Approximate values from a learned model for possibly hypothetical materials (not calculations):

ML-r2SCAN run on non-crystalline Hf29.3Zr6.2Y3.5O30.5N30.5 (remark: a learned potential made the glass) finished: static dielectric constant = 25.4
ML-r2SCAN run on amorphous Fe64Cu36 oxynitride with 58% N (remark: a learned potential made the glass) finished: static dielectric constant = 17.0
ML-r2SCAN run on non-crystalline Al-La-Zr-O (cation ratio Al:La:Zr = 49:32:19) (remark: a learned potential made the glass) finished: static dielectric constant = 16.9
ML-r2SCAN run on non-crystalline Zr-La-Ti-O (cation ratio Zr:La:Ti = 40:34:26) (remark: a learned potential made the glass) finished: static dielectric constant = 24.5
ML-r2SCAN run on non-crystalline Al-Zr-Ti-O (cation ratio Al:Zr:Ti = 62:34:4) (remark: a learned potential made the glass) finished: static dielectric constant = 14.1
ML-r2SCAN run on amorphous Te39La37Hf24 oxide (remark: a learned potential made the glass) finished: static dielectric constant = 18.3
ML-r2SCAN run on amorphous Al29As21Se50 (remark: a learned potential made the glass) finished: static dielectric constant = 10.0
ML-r2SCAN run on non-crystalline lanthanum-selenium-sulfur (29 at.% La, 64 at.% Se and 7 at.% S) (remark: a learned potential made the glass) finished: static dielectric constant = 22.7